Machine-learning estimates, not calculations

We ran surrogate HSE06 on substitutional Na on the Hf site and the W-on-Hf substitution side by side in HfO2 (space group Pca21) and found that its binding energy (positive if they attract) (Na_Hf(-1) + W_Hf(+2) → Na_Hf–W_Hf(+1)) is 0.79 eV. We ran surrogate r2SCAN on H_Si with a neighbouring V_Si carrying total charge -2 in SiC (3C) and found that its long-range migration barrier is 4.45 eV.